Surrogate-model predictions

zinc-blende GaP in F-43m, nearest-neighbour configuration of one Cl atom in place of a host P atom and the Li_Ga substitutional defect / ML-estimated HSE06 (remark: shallow levels aren't counted) / energy of the -1/-2 transition below the conduction band bottom 0.04 eV
HfZrO4 in Pc, single P atom replacing O adjacent to Al on the Hf sublattice, an ordered alloy / ML-HSE06 (remark: shallow levels aren't counted) / +2/0 transition level relative to the CBM (downward) 2.59 eV
zinc-blende CdTe, Mo on Cd's site next to Zn on Cd's site / ML-estimated HSE06 (remark: shallow levels aren't counted) / distance of the +1/0 level below the conduction band 0.72 eV
anatase TiO2, Y at a site normally held by Ti adjacent to one Ca atom in place of a host Ti atom / ML-estimated HSE06 (remark: shallow levels aren't counted) / -1/-3 transition level relative to the CBM (downward) 2.25 eV
bixbyite Sc2O3, complex of one F atom in place of a host O atom and C on the Sc sublattice at nearest-neighbour separation / surrogate HSE06 (remark: shallow levels aren't counted) / ε(+2/0) measured down from the conduction band edge 1.71 eV
β-Ga2O3, 1NN complex of the Li-on-Ga substitution with one Sb atom in place of a host Ga atom / ML-predicted HSE06 (remark: shallow levels aren't counted) / distance of the +2/+1 level below the conduction band 3.47 eV
zinc-blende InP, complex of Lu at a site normally held by In and substitutional Cu on the In site at nearest-neighbour separation / surrogate HSE06 (remark: shallow levels aren't counted) / 0/-1 transition level relative to the CBM (downward) 1.09 eV
zinc-blende GaAs, chromium interstitial next to interstitial lithium / surrogate HSE06 (remark: shallow levels aren't counted) / ε(+2/+1) measured down from the conduction band edge 0.74 eV
beta-Si3N4, substitutional Na on the Si sublattice beside I replacing a N atom / surrogate HSE06 (remark: shallow levels aren't counted) / charge transition level (-1/-2) below the conduction band minimum 1.34 eV
4H-SiC in P63mc, P_Si-Sc_C complex / ML-HSE06 (remark: shallow levels aren't counted) / energy of the +2/+1 transition below the conduction band bottom 2.51 eV
CaF2 in Fm-3m, C on Ca's site next to Li on Ca's site / ML-predicted HSE06 (remark: shallow levels aren't counted) / energy of the -4/-5 transition below the conduction band bottom 0.85 eV
sapphire (Al2O3), interstitial Cu next to interstitial H / ML-HSE06 (remark: shallow levels aren't counted) / depth of the +3/+2 level below the CBM 5.94 eV
α-quartz GeO2 in P3121, Sr_Ge substitutional defect as a nearest neighbour of the O_i defect / ML-estimated HSE06 (remark: shallow levels aren't counted) / E_C − ε(-1/-2) 1.87 eV
α-quartz SiO2, N substituting for O in the first coordination shell of Sr occupying one Si site / ML-predicted HSE06 (remark: shallow levels aren't counted) / -2/-3 level below the conduction band minimum 2.01 eV
diamond cubic Si in Fd-3m, P substituting for Si adjacent to the Mn_i defect / estimated HSE06 (remark: shallow levels aren't counted) / transition level below conduction band (+1/0) 0.27 eV
monoclinic ZrO2, interstitial Cu atom adjacent to the C_i defect / ML-HSE06 (remark: shallow levels aren't counted) / transition level below conduction band (-1/-3) 0.22 eV